Estimates for ideal, clean interfaces

ML-estimated r2SCAN+rVV10 run on tetragonal titanium diantimonide (110)/cubic trimolybdenum silicide (100) finished: W_sep = 3.06 J m⁻²